Surrogate-model predictions

At the ML-predicted HSE06 level, Fe substituting for Al next to Ca on the Al sublattice in wurtzite AlN shows a binding energy of the 0 complex of 0.44 eV.
At the ML-predicted HSE06 level, Re substituting for Hf with one Co atom in an interstitial position as its nearest neighbour in o-HfO2 (Pca21) shows a neutral binding energy of 0.81 eV.
According to surrogate HSE06, a complex of a Fe atom occupying a Si site and a Sb atom occupying a C site in 4H-SiC (P63mc) has a binding energy in the neutral charge state of 3.01 eV.
At the surrogate HSE06 level, a complex of the oxygen vacancy and a vacant oxygen site in monoclinic ZrO2 shows a binding energy at E_F = mid-gap of -0.45 eV.
According to ML-predicted HSE06, the nearest-neighbour configuration of one Be atom in place of a host Al atom and the V_O defect in α-Al2O3 has a neutral complex dissociation energy of 3.97 eV.